Surrogate-model predictions

zinc-blende GaAs, complex of a V_Ga vacancy and a F_i interstitial by ML-HSE06 (remark: shallow levels aren't counted) => ε(+1/0) above the valence band maximum 0.02 eV
tetragonal GeO2, complex of Hf on the Ge site and W in place of one Ge atom by ML-predicted HSE06 (remark: shallow levels aren't counted) => ε(+2/+1) − E_V 2.61 eV